| Formula | Symmetry | System | Functional | Remark | Midgap formation energy [eV] |
|---|---|---|---|---|---|
| samarium oxybromide (SmOBr) | No. 129 | Sm_i, at the chemical potential limit most favorable to the defect | ML-r2SCAN with HSE06 band edges | further charges may be stable | 3.9 |
| Ge3SSe2 | No. 156 | Sb_Ge, at the chemical potential limit most favorable to the defect | ML-r2SCAN+rVV10 with HSE06 band edges | further charges may be stable | 0.7 |